Approximate values from a learned model for real and hypothetical materials (not simulated directly)

crystal & space group & system & functional & remark & result \\
\hline
PdSrPbO$_3$ & C2/m & - & ML-HSE06 hybrid DFT & - & ε$_∞$ 5.77 \\
Ge$_{22}$H$_{16}$Cd$_2$N$_6$O$_8$ & P$\bar{1}$ & - & ML-r²SCAN+rVV10 & - & formation energy per atom -0.45 eV/atom \\
a-S$_{0.55}$Ga$_{0.45}$ & - & - & ML-r²SCAN+rVV10 & a learned potential made the glass & dens. 3.69 g/cm³ \\
ordered LuI$_{0.5}$Br$_{2.5}$ & Pm & - & ML-r²SCAN+rVV10 & - & effective mass of electrons 1.28 m0 \\
a-Hf$_{0.68}$B$_{0.23}$Sr$_{0.09}$O$_{1.8}$ & - & - & ML-r²SCAN+rVV10 & a learned potential made the glass & dens. 7.63 g/cm³ \\
Hg$_3$Cd$_2$Mg$_5$Te$_5$S$_5$ & P1 & - & ML-HSE06 hybrid DFT & - & estimated band-gap energy 1.77 eV \\
bilayer of GeTcTe$_4$ & - & - & ML-r²SCAN+rVV10 & this method failed a lab check & interlayer separation energy 0.336 J/m2 \\
VRh$_2$Y & P4/mmm & - & ML-r2SCAN meta-GGA & - & formation energy per atom -0.57 eV/atom \\
SnMnAg$_2$(110) surface & Fm$\bar{3}$m & - & an ML model of the study of adsorption in HSE06+D4 (starting from r²SCAN's structures) & - & E$_{ads}$ of H$_2$O (HSE06+D4) -0.53 eV \\
Ni$_4$Y$_3$Si$_4$ & Immm & - & ML-r²SCAN, quasi-harmonic to first order & - & mean linear thermal expansion coefficient at 300 K from r2SCAN 10.6 ×10⁻⁶ K⁻¹ \\
film of Pt$_3$Sn(111) on BaWO$_4$(001) (scheelite structure) & - & - & ML-r²SCAN+rVV10 with HSE06 band edges & - & Schottky barrier to the conduction band 2.59 eV \\
a-Ta$_{0.51}$Ge$_{0.49}$O$_{2.25}$ & - & - & ML-r²SCAN+rVV10 & a learned potential made the glass & modulus of elasticity 73 GPa \\
Cd2Ge3O8 & P-1 & - & ML-HSE06 hybrid DFT & - & formation energy per atom -1.53 eV/atom \\
FrLaMnSe3 & Cmcm & (010) surface, from the bulk band edges & ML-HSE06 hybrid DFT & - & ionization energy 4.00 eV \\
a-Sr$_{0.49}$Al$_{0.35}$Si$_{0.08}$La$_{0.08}$O$_{1.29}$ & - & - & ML-HSE06 hybrid DFT & a learned potential made the glass & estimated energy gap including band tails 4.72 eV \\
monolayer BiOCl on Au(111) & - & - & ML-r²SCAN+rVV10 with HSE06 band edges & this method failed a lab check & Schottky barrier to the conduction band 0.13 eV \\
AlMgGeN$_3$(010) surface & Cc & from the bulk band edges & ML-HSE06 hybrid DFT & - & ionization energy 6.27 eV \\
Ni$_2$Si/BeTe(110) interface & - & - & ML-r2SCAN meta-GGA & - & specific interfacial energy 1.66 J/m2 \\
Ba0.5Pb0.5Hf0.25Ti0.75O3/Sr0.5Ca0.5ZrO3 on BaZr0.75Ti0.25O3(001) & - & - & an ML model of a dielectric-dependent hybrid with spin–orbit coupling & this method failed a lab check & barrier height for electrons going from Ba$_{0.5}$Pb$_{0.5}$Hf$_{0.25}$Ti$_{0.75}$O$_3$ to Sr$_{0.5}$Ca$_{0.5}$ZrO$_3$ 2.09 eV \\
BiZnCo$_5$ & C2/m & - & ML-r2SCAN meta-GGA & - & Drude plasma energy ħΩ_p 4.51 eV \\
PtGeP$_2$(001) surface & Pbcn & from the bulk band edges & ML-HSE06 hybrid DFT & - & ionization energy 5.39 eV \\
AlInP$_2$(100) [P$\bar{4}$m2] [zincblende (110)]/WS$_2$(0001) [P6$_3$/mmc] junction & - & - & ML-r²SCAN+rVV10 with HSE06 band edges & - & barrier height for holes going from AlInP$_2$ to WS$_2$ -0.32 eV \\
VSe$_2$–1L-Bi$_2$Te$_3$ interface & - & - & ML-r²SCAN+rVV10 & - & work per unit area to rigidly separate the interface 0.27 J/m2 \\
P42/mnm MgF2(100) on P-4m2 InGaSb2(100) [zincblende (110)] & - & - & ML-r²SCAN+rVV10 & this method failed a lab check & work of interfacial separation 0.31 J/m2 \\
ScErN2 & Fd-3m & temperature: 300 & ML-r2SCAN meta-GGA & - & isotope-pure κ$_{ph}$ at T = 300 K, averaged over directions (BTE, r2SCAN) 13.2 W/m·K \\
ScAg/AlGaAs$_2$(001) interface & - & - & ML-r²SCAN with HSE06 band edges & this method failed a lab check & Schottky barrier to the conduction band 0.57 eV \\
SnNb$_3$P$_6$O$_{24}$ & R3 & - & ML-r2SCAN meta-GGA & - & formation energy per atom -2.53 eV/atom \\
Pd$_4$S(100) [P$\bar{4}$2$_1$c] covered by Ta$_5$B$_6$(111) [Cmmm] & - & - & ML-r²SCAN+rVV10 & this method failed a lab check & work of interfacial separation 4.53 J/m2 \\
InSc$_3$Te$_6$ & Pmma & - & ML-r2SCAN meta-GGA & - & effective mass of holes 0.50 m0 \\
RbGeS$_2$ & Pnma & - & ML-r2SCAN meta-GGA & - & static dielectric constant 7.5 \\
Pt$_2$Ga$_2$Zn$_4$MnO$_{13}$ & P3m1 & - & ML-r2SCAN meta-GGA & - & formation energy per atom -1.51 eV/atom \\
Ag$_3$Sn/GaP(110) interface & - & - & ML-r²SCAN with HSE06 band edges & this method failed a lab check & Schottky barrier to the conduction band 1.42 eV \\